ML estimates for possibly hypothetical materials (not calculations)

Calculations on monoclinic Li5YTaNbS7 in Cm with ML-r2SCAN meta-GGA yield an electronic band gap at the r2SCAN level without SOC of 0.45 eV.